Surrogate-model predictions (not simulated directly).

C6H8FeN4O3 [I-4] was studied in ML-r²SCAN+U and HSE06, where its static dielectric constant ε_0 equals 4.09. Hg3Li2S3SiTe3 [P1] was studied in ML-r²SCAN, where its shear modulus of elasticity equals 14.1 GPa. amorphous SiO2/HfO2 with a mixed-oxide dipole layer (75% Pm, 25% Tc) was studied in ML-r²SCAN (remark: a learned potential made the glass; this method failed a lab check; the HfO2 is largely crystalline), where its threshold voltage shift equals -0.453 V. GdCuO2 [R-3m] was studied in ML-r²SCAN, where its static dielectric constant ε_0 equals 11.3. Al3BeCd2In3S12 [P-1] was studied in ML-r²SCANh, where its optical permittivity ε_opt equals 4.96. Within ML-r²SCAN+rVV10, BiCdN [P3m1] is found to have a formation enthalpy of 0.15 eV atom⁻¹. CoBi on an a-SiO2 substrate was studied in ML-r²SCAN (remark: a learned potential made the glass; this method failed a lab check), where its WF_eff equals 4.05 eV. Within ML-HSE06, a carbon-on-selenium substitution in Cd2SSe2Zn [Cmc2_1] (remark: further charges may be stable) is found to have a (0/-) acceptor level above the valence band of 1.00 eV. Within ML-r²SCAN+rVV10, amorphous S56Y34Ni10 oxynitride with 36% N (remark: a learned potential made the glass) is found to have an E_form of -2.00 eV atom⁻¹. Within ML-r²SCAN+rVV10 with HSE06 band edges, a film of cubic Cu (111) on tetragonal ZrO2 (100) (remark: this method failed a lab check) is found to have a φ_Bn of 1.97 eV. Within ML-r²SCAN with HSE06 band edges, the TaAl3/ZnSe (001) metal-semiconductor junction (remark: this method failed a lab check) is found to have a φ_Bn of 0.67 eV. Tb7Y7Mn2Br24 [I4/m] was studied in ML-r²SCAN+rVV10, where its formation enthalpy equals -1.81 eV atom⁻¹. Ba2Hf [Pnma] was studied in ML-r²SCAN, where its shear modulus of elasticity equals 7.8 GPa. LaNb4P8 [C2/m] was studied in ML-HSE06, where its estimated energy band gap equals 0.00 eV. Within ML-r²SCAN, Gd6Co2Al [Immm] is found to have an ω_p of 1.70 eV. P42/mmc PtS(101) on Pnma SrCaSn(001) was studied in ML-r²SCAN+rVV10 (remark: this method failed a lab check), where its work of separation (WoS) equals 1.87 J/m^2.